A fitted model's guesses for possibly hypothetical materials (not simulated directly):

## NiZn2Sn (P4mm)
ML-DFT (r2SCAN) results
atomic volume: 16.2 Å3/atom

## V3Co4Ge (Im-3m), neutral Co vacancy
ML-DFT (r2SCAN) results
change in total cell magnetization due to one vacancy: -2.769 μ_B

## cubic MgAl2O4(100)/cubic Mg3NF3(100) heterointerface
ML-r²SCAN+rVV10 with HSE06 band edges results
conduction band offset ΔE_c (positive if lower in Mg3NF3): -0.11 eV

## Sr2Pd4Ba3 (C2/m, No. 12)
ML-DFT (r2SCAN) results
elastic tensor component C44: 14.6 GPa

## Al5Mn (I4/mcm, No. 140)
ML-DFT (r2SCAN) results
DOS(E_F): 0.426 per eV per atom

## Pb2FeHf6 (P-62m, No. 189)
ML-DFT (r2SCAN) results
largest intraband plasma frequency: 5.07 eV

## BHSe (P4mm), at 300 K
ML-r²SCAN+rVV10 results
C_V: 1.70 MJ/(m³ K)

## SrCo2In9 (P6/mmm), neutral Sr vacancy, Sr-rich
ML-DFT (r2SCAN) results
unrelaxed defect formation energy: 1.89 eV

## Cd4SrF10 (R-3m, No. 166)
ML-DFT (r2SCAN) results
atomisation energy per atom including spin-orbit effects: 3.78 eV atom⁻¹

## OsErB4 (Pbam, No. 55)
ML-DFT (r2SCAN) results
absorptive part of the interband relative permittivity at 5 eV: 10.6

## Sn2Au8Sr (Immm, No. 71)
ML-DFT (r2SCAN) results
absorptive part of the interband relative permittivity at 3 eV: 8.1

## Ta2AuCr (Fmmm)
ML-DFT (r2SCAN) results
elastic tensor component C33: 291 GPa